Calculated results with some random noise added

| Crystal | Symmetry | Case | Theory | Remark | Result |
|---|---|---|---|---|---|
| HfZrO4 | Pc | complex of substitutional Sr on the Hf sublattice and a Sr_Hf substitution, an ordered alloy | approximate HSE06 | Sr_Hf–Sr_Hf(-4) can rearrange into a lower defect | -2/-4 level, VBM-referenced 1.46 eV |
| monoclinic HfO2 | - | O interstitial next to the O interstitial | approximate HSE06 | O_i–O_i(0) is lower with its parts further apart | transition level for +1/0 relative to the VBM 1.24 eV |
| m-ZrO2 | - | nearest-neighbour configuration of the Cl-on-O substitution and one Ge atom in place of a host Zr atom | approximate HSE06 | - | energy of the +1/-1 transition above the valence band top 3.42 eV |
| fluorite CaF2 | - | one Y atom in place of a host Ca atom and a vacancy on the F sublattice on neighbouring sites | approximate HSE06 | - | transition level for 0/-1 relative to the VBM 8.74 eV |
| zinc-blende GaAs | - | complex of Ga in place of one As atom and Zn in place of one Ga atom | approximate HSE06 | - | transition level for -1/-2 relative to the VBM 1.25 eV |